A fitted model's guesses for known or invented materials

Cs4Rb2Hf3H18 (space group Ama2) / ML-HSE06 / predicted band gap: 3.94 eV